# Predictions of a model fitted to DFT (not first-principles results)

NiMgBN [No. 129]
functional: ML-DFT-r2SCAN
plasma frequency: 2.32 eV

MoNiIr [P21/m]
functional: ML-DFT-r2SCAN
plasma frequency: 4.65 eV